Machine-learning estimates, not calculations

Formula	Functional	Remark	Work of separation [J/m²]
Pm-3m NbIr3(100) on Imma Zn2SnO4(001) [spinel (100)]	ML-r²SCAN+rVV10	this method failed a lab check: work of separation	2.6
cubic LiGa(110)/tetragonal BaZrN$_{2}$(001) stack	ML-r²SCAN+rVV10	this method failed a lab check: work of separation	0.9
tetragonal platinum manganese (101)/hexagonal zirconium monotelluride (10$\bar{1}$0) stack	ML-r²SCAN+rVV10	-	1.3
Pnma BaCeO3(010) on Pm-3m KZnF3(100)	ML-r²SCAN+rVV10	-	1.1
monoclinic molybdenum dioxide (100)/cubic dirhodium phosphide (110) stack	ML-r²SCAN+rVV10	-	1.5
tungsten(110) (Im$\bar{3}$m)/orthorhombic lanthanum rhodate (100) stack	ML-r²SCAN+rVV10	this method failed a lab check: work of separation	4.4
orthorhombic germanium monosulfide (100)/cubic gallium antimonide (110) stack	ML-r²SCAN+rVV10	-	0.3
Pmmn Cu3Al(001) on Fm-3m Ca(110)	ML-r²SCAN+rVV10	-	1.9
cadmium(0001)/aluminium diboride-structured scandium diboride (10$\bar{1}$1) interface	ML-r²SCAN+rVV10	this method has passed no lab check, and failed one on pairs that react	1.6
cubic potassium zinc fluoride (110)/cubic holmium nitride (100) stack	ML-r²SCAN+rVV10	-	1.1
cubic lead sulfide (100)/tetragonal Sr$_{3}$Ti$_{2}$O$_{7}$(001) stack	ML-r²SCAN+rVV10	-	0.6
Fd-3m MgAl2O4(100) on I4/mmm XeF2(101)	ML-r²SCAN+rVV10	-	1.7